Rough figures, taken from calculations and perturbed at random

Crystal  Space group  Case  Functional  Ε(+1/0) above the valence band maximum [eV]
β-Ga2O3  C2/m  nearest-neighbour configuration of an interstitial H atom and one Li atom in place of a host Ga atom  approximate HSE06  1.5